# Output of a DFT surrogate for known or invented materials (not simulated directly)

compound & method & remark & result \\
\hline
a-Ti–Mg–Sc–O (21.6 at.% Ti, 11.4 at.% Mg, 4.9 at.% Sc and 62 at.% O) & an ML model of a learned potential & - & density 4.06 g/cm³ \\
NiSi (001)/Cu$_{3}$Sn (001) interface & ML-r2SCAN+rVV10 & this method failed a lab check & work of separation 2.34 J/m² \\